Machine-learning estimates, not calculations

| compound | method | remark | result |
|---|---|---|---|
| Pnma Pt2Ge3(100)/I4/m CsAgO(110) junction | ML-r²SCAN+rVV10 | this method failed a lab check: work of separation | ideal work of separation (W_sep) 0.76 J/m^2 |
| Pm-3m strontium titanate (100)/Cmcm strontium pyrotantalate (010) junction | ML-r²SCAN+rVV10 | - | ideal work of separation (W_sep) 1.39 J/m^2 |
| Cmcm SrSn(001)/Pmn21 AgCu2PS4(010) junction | ML-r²SCAN+rVV10 | this method failed a lab check: work of separation | ideal work of separation (W_sep) 0.85 J/m^2 |
| Pnma Pt3Ge2(100)/P21/m niobium triselenide (10-1) junction | ML-r²SCAN+rVV10 | - | ideal work of separation (W_sep) 1.09 J/m^2 |
| Pm-3m TiIr3(110)/R-3m KPrO2(10-14) junction | ML-r²SCAN+rVV10 | this method failed a lab check: work of separation | ideal work of separation (W_sep) 1.37 J/m^2 |
| P63/mmc Pt2B(0001) on Im-3m K(110) | ML-r²SCAN+rVV10 | - | ideal work of separation (W_sep) 1.58 J/m^2 |
| Im-3m tantalum(100)/Fm-3m silver(111) junction | ML-r²SCAN+rVV10 | - | ideal work of separation (W_sep) 2.87 J/m^2 |
| Pnma IrGe(011)/Fm-3m magnesium sulfide (100) junction | ML-r²SCAN+rVV10 | this method failed a lab check: work of separation | ideal work of separation (W_sep) 0.76 J/m^2 |
| Pmc21 AlGaN2(100) [wurtzite (11-20)]/Cmc21 Ge2ON2(110) junction | ML-r²SCAN+rVV10 | - | ideal work of separation (W_sep) 3.35 J/m^2 |
| Fm-3m potassium telluride (111)/Pnna bismuth tantalate (010) junction | ML-r²SCAN+rVV10 | - | ideal work of separation (W_sep) 0.89 J/m^2 |
| Pnma strontium zinc oxide (101)/I4/mmm Ca4Sb2O(001) junction | ML-r²SCAN+rVV10 | - | ideal work of separation (W_sep) 1.01 J/m^2 |
| C2/m zinc metavanadate (201)/Fm-3m strontium oxide (100) junction | ML-r²SCAN+rVV10 | - | ideal work of separation (W_sep) 1.16 J/m^2 |
| Fm-3m rubidium iodide (100)/P2/c indium niobate (110) junction | ML-r²SCAN+rVV10 | - | ideal work of separation (W_sep) 0.48 J/m^2 |
| Ru(0001) on TiO2(110) (brookite structure) | ML-r²SCAN+rVV10 | this method failed a lab check: a work of adhesion's change between two substrates | separation work 1.43 J/m^2 |
| Pm-3m uranium trioxide (110)/Cmc21 strontium pyroniobate (010) junction | ML-r²SCAN+rVV10 | - | ideal work of separation (W_sep) 0.8 J/m^2 |
| R-3m strontium nitride iodide (0001)/Pm-3m barium stannate (100) junction | ML-r²SCAN+rVV10 | - | ideal work of separation (W_sep) 0.24 J/m^2 |